To the reader: each result here is what a machine-learned model estimates the named functional would give, not a calculation or measurement. Some random noise has been added.

Next is a complex of interstitial Sc and Zn-site Sn in ZnSe, where surrogate HSE06 puts the binding energy (positive if they attract) (between neutral defects) at 1.26 eV.
Method: surrogate HSE06; property: binding energy (positive if they attract) (between neutral defects); structure: a nearest-neighbor C_i–Ti_C pair in C (carbon) (Fd-3m); value: about 1.8 eV.
Here the association energy for neutral pair from neutral constituents (positive = bound) for a N–H defect pair (N$_{\mathrm{i}}$–H$_{\mathrm{As}}$) in GaAs (gallium arsenide) is given by surrogate HSE06 as about 3.9 eV.
With surrogate HSE06, the complex binding energy for neutral pair from neutral constituents (positive if bound) for sodium on the indium site adjacent to a fluorine interstitial in InP is about 0.98 eV.
For the pairing energy (positive if bound) for neutral defects of a defect pair of a vanadium substitutional on Ga and a Te substitutional on N in alpha-gallium mononitride, surrogate HSE06 yields about 0.4 eV.
Checked the surrogate HSE06 association energy (positive if bound) for neutral defects for a defect pair of a substitutional lanthanum impurity at the indium site and a vacancy on the phosphorus sublattice in zinc-blende indium monophosphide (F-43m, cubic) and got 1.1 eV.
What does surrogate HSE06 give for the E_b (neutral pair from neutral constituents, energy released on pairing) of a ruthenium–gold defect pair (Ru_i–Au_Zn) in B4 ZnO? 3.3 eV.
With exchange and correlation described by surrogate HSE06, the complex binding energy (neutral pair from neutral constituents, > 0 is attractive) for interstitial Zr complexed with a Be atom occupying an Y lattice site in cubic yttrium oxide is 8.1 eV.
Q: What is the surrogate HSE06 binding energy (separated minus paired, all defects neutral) for a defect pair in ML WSe2 with the Se monovacancy next to a single Mn adatom? A: about 3.13 eV.
For As on O's site next to interstitial F in MgO (Fm-3m), the E$_{b}$ (neutral defects, positive means attraction) expected from surrogate HSE06 is about 0.0 eV.
In the case of F on O's site next to P on O's site in α-Al2O3 (R-3c), the binding energy (positive if they attract) (between neutral defects) from surrogate HSE06 is about 4.86 eV.
